Machine-learning estimates, not calculations

| Formula | Space group | System | Method | E$_b$ (positive if bound) for Fermi level in the middle of the gap [eV] |
|---|---|---|---|---|
| monoclinic HfO2 | P21/c | Ta on Hf's site next to interstitial Cr | ML-predicted HSE | -0.1 |